Surrogate-model predictions

We ran ML-predicted r²SCAN+rVV10 on NaCl (100) covered by Ti3InN (100) (remark: this method failed a lab check: work of separation) and found that its interfacial work of separation is 0.3 J m⁻².
We ran ML-predicted r²SCAN+rVV10 on Rh2P (100) covered by VB2 (10-11) and found that its interfacial work of separation is 4.4 J m⁻².
When KInTe2 (100) covered by V6Si5 (110) is calculated with ML-predicted r²SCAN+rVV10 (remark: this method failed a lab check: work of separation), the interfacial work of separation is 1.4 J m⁻².
When CaSb2O6 (10-11) covered by ZrTe (10-11) is calculated with ML-predicted r²SCAN+rVV10 (remark: this method failed a lab check: work of separation), the interfacial work of separation is 3.3 J m⁻².
When PtAl (110) covered by ScPd3 (111) is calculated with ML-predicted r²SCAN+rVV10, the interfacial work of separation is 3.3 J m⁻².
When P4/nmm InBi(102) on P3221 SiO2(10-10) is calculated with ML-predicted r²SCAN+rVV10 (remark: this method failed a lab check: work of separation), the interfacial work of separation is 1.6 J m⁻².
When TmAu (111) covered by Tm (0001) is calculated with ML-predicted r²SCAN+rVV10, the interfacial work of separation is 2.7 J m⁻².
We ran ML-predicted r²SCAN+rVV10 on Zr3GeO8 (001) covered by Sb2Te3 (0001) and found that its interfacial work of separation is 0.3 J m⁻².
We ran ML-predicted r²SCAN+rVV10 on Re (0001) in contact with cubic perovskite-type KTaO3 (110) (remark: this method failed a lab check: a work of adhesion's change between two substrates) and found that its interfacial work of separation is 0.9 J m⁻².
We ran ML-predicted r²SCAN+rVV10 on Ba3Nb2O8 (0001) covered by cubic CuI (110) and found that its interfacial work of separation is 0.3 J m⁻².
When Pm-3m SrMg(100) on Pm-3m TaIr3(100) is calculated with ML-predicted r²SCAN+rVV10, the interfacial work of separation is 3.6 J m⁻².
We ran ML-predicted r²SCAN+rVV10 on Ca2SiO4 (010) covered by Cu (110) (remark: this method failed a lab check: work of separation) and found that its interfacial work of separation is 1.1 J m⁻².
We ran ML-predicted r²SCAN+rVV10 on SnF3 (111) covered by Ta2C (0001) (remark: this method failed a lab check: work of separation) and found that its interfacial work of separation is 1.7 J m⁻².
We ran ML-predicted r²SCAN+rVV10 on Pm-3n Nb3Sn(110) on P63/mmc Co(10-10) and found that its interfacial work of separation is 4.2 J m⁻².
When Imm2 Cu2GeTe3(010) on R-3m RbPrSe2(0001) is calculated with ML-predicted r²SCAN+rVV10 (remark: this method failed a lab check: work of separation), the interfacial work of separation is 0.4 J m⁻².
When NdB6 (111) covered by Ti3AlN (100) is calculated with ML-predicted r²SCAN+rVV10, the interfacial work of separation is 2.6 J m⁻².
We ran ML-predicted r²SCAN+rVV10 on Ni2Si (101) covered by SmRh (110) and found that its interfacial work of separation is 3.2 J m⁻².
When RbLuS2 (0001) covered by YB4 (110) is calculated with ML-predicted r²SCAN+rVV10 (remark: this method failed a lab check: work of separation), the interfacial work of separation is 0.7 J m⁻².
We ran ML-predicted r²SCAN+rVV10 on cubic GeTe (110) covered by RuAl (110) (remark: this method failed a lab check: work of separation) and found that its interfacial work of separation is 2.8 J m⁻².
When BaCu2S2 (100) covered by TcP3 (100) is calculated with ML-predicted r²SCAN+rVV10, the interfacial work of separation is 1.4 J m⁻².
We ran ML-predicted r²SCAN+rVV10 on AlN (11-20) covered by NdGaO3 (110) and found that its interfacial work of separation is 2.5 J m⁻².
We ran ML-predicted r²SCAN+rVV10 on NdHg (111) covered by TaSb2 (001) and found that its interfacial work of separation is 2.4 J m⁻².
We ran ML-predicted r²SCAN+rVV10 on ZnSb (100) covered by Nb2GaC (0001) (remark: this method failed a lab check: work of separation) and found that its interfacial work of separation is 3 J m⁻².
When BaWO4 (001) covered by NbIr3 (110) is calculated with ML-predicted r²SCAN+rVV10 (remark: this method failed a lab check: work of separation), the interfacial work of separation is 1.2 J m⁻².